Values estimated by a neural network:

With ML-DFT-r2SCAN, we obtain for the (311) Al2Ga4O9 surface (P4332, No. 212) an ionisation energy of 6.7 eV.
Calculations on the (10-14) surface of BaSi(BO3)2 (R-3) with ML-DFT-r2SCAN yield an ionisation energy of 6.3 eV.
With ML-DFT-r2SCAN, we obtain for the (210) surface of CaThBr6 (Pmma) an ionisation energy of 7.2 eV.
Calculations on the (11-1) Mg2Cd4Te2SeS3 surface (P21/c, No. 14) with ML-DFT-r2SCAN yield an ionisation energy of 5.9 eV.
With ML-DFT-r2SCAN, we obtain for the (20-1) Ba2(O2)F2 surface (C2/m, No. 12) an ionisation energy of 4.6 eV.
Calculations on the (20-1) surface of SnONLi (C2/m) with ML-r2SCAN+rVV10 yield an ionisation energy of 5.2 eV.
With ML-DFT-r2SCAN, we obtain for the (001) Rb5NdO4 surface (Pbca, No. 61) (remark: 4f levels left out) an ionisation energy of 1.9 eV.
With ML-DFT-r2SCAN, we obtain for the (100) surface of KNaMgSc2CdTe6 (P-1) an ionisation energy of 4.6 eV.
With ML-DFT-r2SCAN, we obtain for the (0001) ScSnSbO6 surface (P312, No. 149) an ionisation energy of 8.2 eV.
With ML-r2SCAN+rVV10, we obtain for the (102) VIn2B2SbPtS12 surface (P-1, No. 2) an ionisation energy of 5.8 eV.
Calculations on the (0001) BaMgPF surface (R-3m, No. 166) with ML-DFT-r2SCAN yield an ionisation energy of 3.1 eV.
Calculations on the (100) Ac3AlO6 surface (P21/m, No. 11) with ML-r2SCAN+rVV10 yield an ionisation energy of 4.4 eV.
Calculations on the (320) CuGePS surface (Pca21, No. 29) with ML-DFT-r2SCAN yield an ionisation energy of 5.2 eV.
Calculations on the (20-1) LaGaTeO6 surface (Cm, No. 8) with ML-DFT-r2SCAN yield an ionisation energy of 6.8 eV.
With ML-DFT-r2SCAN, we obtain for the (331) BaSrNdSbO6 surface (F-43m, No. 216) (remark: 4f levels left out) an ionisation energy of 4.5 eV.
With ML-DFT-r2SCAN, we obtain for the (100) Ag2MoO4 surface (Fd-3m, No. 227) an ionisation energy of 6.1 eV.